crystal	functional	interface energy [J/m²]
TaMoN deposited on 6H-SiC(000-1)	ML-r²SCAN	0.27
TaPd2 deposited on CdTe(001)	ML-r²SCAN	0.80
ScRu on SiGe(001)	ML-r²SCAN	-0.54
TaPd2 deposited on InGaP2(001)	ML-r²SCAN	0.39
WN on c-BN(001)	ML-r²SCAN	1.30
WN deposited on GaSb(001)	ML-r²SCAN	-0.95
Mo8P5 deposited on Cd2SeTe(110)	ML-r²SCAN	1.24
NbGa3 on AlP(110)	ML-r²SCAN	1.28
ScPd2Ga deposited on GaN(0001)	ML-r²SCAN	0.87
CoSn2 deposited on Si(001)	ML-r²SCAN	0.68
Tb on CdSe(000-1)	ML-r²SCAN	-3.11
Eu deposited on Ge(110)	ML-r²SCAN	-2.06
YCo3 deposited on Ge(110)	ML-r²SCAN	-0.08
Zr3Ir deposited on SiGe(110)	ML-r²SCAN	-0.34
ZrAl3 deposited on AlN(000-1)	ML-r²SCAN	1.96
HfPd3 deposited on SiGe(001)	ML-r²SCAN	0.94
Ti5Ge3 deposited on Si(110)	ML-r²SCAN	0.45
FeB4 deposited on Ga2AsP(110)	ML-r²SCAN	1.73
Sm deposited on 3C-SiC(001)	ML-r²SCAN	0.96
MgIr2 deposited on β-Ga2O3(001)	ML-r²SCAN	0.30
CaGe deposited on Ge(110)	ML-r²SCAN	0.54
ScNiGa2 deposited on Ga2AsP(110)	ML-r²SCAN	0.61
TiCu2Al on InGaAs2(110)	ML-r²SCAN	0.86
TiCu2Al on InGaAs2(001)	ML-r²SCAN	0.76